| crystal | symmetry | case | method | remark | result |
|---|---|---|---|---|---|
| In$_{0.6875}$Al$_{0.3125}$As$_{0.6875}$Sb$_{0.3125}$/InP$_{1-x}$Sb$_{x}$ (x = 0.4375) interface on MgSe$_{0.5625}$Te$_{0.4375}$(110) | - | - | ML-HSE06+SOC | this method failed a lab check | hole barrier from In$_{0.6875}$Al$_{0.3125}$As$_{0.6875}$Sb$_{0.3125}$ into InP$_{0.5625}$Sb$_{0.4375}$ -0.03 eV |
| 1L-ZrS$_{2}$/Pd (110) | - | - | ML-r2SCAN+rVV10 with HSE06 band edges | this method failed a lab check | φ$_{Bn}$ 0.61 eV |
| Ba$_{2}$ScTaO$_{6}$ | #225 | Zr$_{Sc}$ defect | ML-HSE06 | further charges may be stable | (+/0) level relative to the valence band maximum 4.65 eV |
| Na$_{2}$GeB$_{4}$Te$_{2}$F$_{18}$(11-20) | #150 | - | ML-r²SCAN | - | surface energy per unit area 0.08 J m⁻² |
| RaHg$_{2}$O$_{3}$(110) | #71 | - | ML-r²SCAN | - | work function 4.25 eV |
| Li2AlCrO4 | P-3m1 | - | ML-HSE06 | - | ε$_{∞}$ 3.52 |
| Zn$_{10}$GaSbPd$_{10}$ | #148 | - | ML-r2SCAN+rVV10 | - | B$_{0}$ 151 GPa |
| amorphous Ge49Si10S22Te19 | - | - | an ML model of a learned potential | - | ρ$_{mass}$ 4.16 g/cm³ |
| interface between ZrVSi and diamond (100) | - | - | ML-r²SCAN | - | interfacial energy γ 3.47 J m⁻² |
| ZrNbAlC(21-30) | #186 | - | ML-r²SCAN | - | work function 3.57 eV |
| Mn$_{4}$SiGeIr$_{4}$Pd$_{8}$ | #139 | - | ML-r²SCAN | - | elastic shear modulus 78 GPa |
| 1L-MoSSe (S side down)/Ti (0001) | - | - | ML-r2SCAN+rVV10 | - | unrelaxed separation energy per unit area 3.07 J m⁻² |